crystal; symmetry; system; theory; result
TaRuPt₂; Cmmm; (001) face; an ML model of the study of adsorption in HSE06 (starting from r2SCAN+rVV10's structures); adsorption energy E_ads of O at the HSE06 level -0.5 eV
body-centered tetragonal In; -; yttrium dissolved at low concentration; ML-DFT-r2SCAN; ΔH_sol (elemental solute reference) -1.5 eV